Approximate values from a learned model for materials that may not exist (not simulated directly).

Compound	Space group	Case	Theory	Remark	Result
WRh₂MoHfSr₆O₁₇	I4̄	(102) slab	ML-DFT-r2SCAN	-	ionization potential 4.18 eV
WThSr₂O₆	Fm3̄m	V_{Th}⁰, Th-rich	ML-r2SCAN+U	-	formation energy 4.71 eV
V₃SrO₈	P4₁2₁2	-	ML-r2SCAN, quasi-harmonic to first order	-	α_V/3 at 300 K (r2SCAN) 6.3 10⁻⁶/K
amorphous Hf56B18Al16Sr10 oxynitride with 36% N	-	-	ML-r2SCAN+rVV10	a learned potential made the glass	mass density 7.23 g/cm3
Zn₆Ta₂As₄O₂₁	C2	(100) slab	ML-DFT-r2SCAN	-	r2SCAN E_ad(H₂O) -1.19 eV
Pt₂CuP₃	Cc	(133̄) slab	ML-RPBE	-	hydrogen adsorption energy calculated with the RPBE functional -0.47 eV
Rh₃Ag	P6₃/mmc	(202̄1) slab	ML-DFT-r2SCAN	-	workfunction 4.88 eV
SrLiAgGeO₄	I4̄	-	ML-DFT-HSE06	-	predicted bandgap energy 3.03 eV
monolayer Bi2Te3 on Os(0001)	-	-	ML-r2SCAN+rVV10 with HSE06 band edges	this method failed a lab check	n-type Schottky barrier -0.68 eV
TiSmO₃	R3̄	-	ML-DFT-HSE06	-	formation energy -3.33 eV atom⁻¹
Cu₂TaO₂	I4₁/amd	-	ML-PBE0	without LO-TO splitting	top zone-centre optical mode 764 cm⁻¹
chalcopyrite CdSiP₂	-	Sb_{Si}	ML-r2SCAN with HSE06 band edges	further charges may be stable	(0/−) level relative to the valence band maximum 1.85 eV
Ti₃Cu₃O₈	C222₁	-	ML-r2SCAN+U	-	formation energy -2.28 eV atom⁻¹
amorphous Al–B–C (27 at.% Al, 37 at.% B and 36 at.% C, 2.035 g/cm3)	-	-	ML-DFT-r2SCAN	a learned potential made the glass	DC dielectric constant 13.1
P4/nmm CaHI(001)/P6₃mc CdSe(112̄0) heterojunction	-	-	ML-r2SCAN+rVV10 with HSE06 band edges	-	valence band offset (CaHI relative to CdSe) -0.66 eV
Sn2TaMoO6	Fm-3m	-	ML-r2SCAN+U	without LO-TO splitting	top zone-centre optical mode 798 cm⁻¹
Bi₂SnS₂O₃	Pnma	-	ML-r2SCAN+rVV10	-	predicted bandgap energy 1.54 eV
Al4Zr3O12	P1	Si on Al's site	ML-DD-RSH-CAM	further charges may be stable	(0/−) level relative to the valence band maximum 6.78 eV
Ca₁₃Sr₇Sb₁₅As	Cmme	-	ML-r2SCAN+rVV10	-	compression modulus 40.1 GPa
Sn₂Ga₂O₅	Pbcn	-	ML-DFT-r2SCAN	-	conduction-band effective mass 0.60 m_0
amorphous Ga68Ge7Se25	-	-	an ML model of a learned potential	-	mass density 4.75 g/cm3
Mn	I4̄3m	dilute Si solute	ML-DFT-r2SCAN	-	solution energy relative to the elemental solute -0.95 eV
MoZnP	P2₁	-	ML-DFT-HSE06	-	predicted bandgap energy 0.00 eV
HfCr on amorphous Al2O3	-	-	ML-DFT-r2SCAN	a learned potential made the glass	work of separation W_sep without relaxation 3.48 J/m²
B₆Li₄F₃N	P2₁2₁2₁	-	ML-r2SCAN+rVV10	-	valence-band hole effective mass 2.72 m_0
InAgS₂	P2₁/m	Inᵢ	ML-r2SCAN+rVV10 with HSE06 band edges	further charges may be stable	(+/0) level relative to the valence band maximum 1.38 eV
Hg₂TiMg₉HO₁₁F₅	P2₁/c	-	ML-r2SCAN+rVV10, without spin-orbit coupling, over all directions	-	conduction-band effective mass 0.81 m_0
Ca₅N₂Se₂	C2/m	-	ML-DFT-r2SCAN	-	total (electronic + ionic) dielectric constant 15.2
Ni(001) on N-terminated Ta₂N(1̄21̄1) (ε-Fe2N type)	-	-	ML-r2SCAN+rVV10	this method failed a lab check	work of separation 4.02 J/m²
AlMn₂Na₆O₃F₇	P3m1	-	ML-r2SCAN+U and HSE06	-	total (electronic + ionic) dielectric constant 7.5
NbPt2 on InP(110)	-	-	ML-r2SCAN with HSE06 band edges	this method failed a lab check	n-type Schottky barrier 0.36 eV
junction between In₀.₄₃₇₅Ga₀.₅₆₂₅As₀.₃₁₂₅P₀.₆₈₇₅ and ZnCdSe (Zn content 50%) on GaAs(001)	-	-	ML-HSE06 + spin-orbit coupling	this method failed a lab check	conduction band offset (Zn₀.₅Cd₀.₅Se relative to In₀.₄₃₇₅Ga₀.₅₆₂₅As₀.₃₁₂₅P₀.₆₈₇₅) -0.31 eV